At the ML-r²SCAN, without spin-orbit coupling, over all directions level, Nb₃SbO₁₀ in Pmmn, orthorhombic shows a mean electron mass of 0.7 m_e.